Estimates, from a fitted model

Hi all, just a reminder that the ML-estimated ε_0 of CaO3Pb is 22.3.
One useful number: NaO12Sb3Zr2 (R-3c) has an ML-estimated lattice constant a of 8.40 Å.
For comparison, I4/mmm Gd2Lu2O7Sr has an ML-estimated Young's modulus E of 190 GPa.
The ML-estimated band gap of Zn0.01Ga0.99P0.99Te0.01 is 2.23 eV.
GaSb0.06P0.94? ML-estimated band gap is 2.1 eV.
Ca0.25Pb0.75FeSeO has an ML-estimated bandgap of approximately 0.84 eV.
Recall that the ML-estimated band gap of HfCo0.65Ni0.35O3 is 2.40 eV.
At ambient conditions the ML-estimated lattice constant of Pr3PtBr3 (I4132) is 11.47 Angstrom.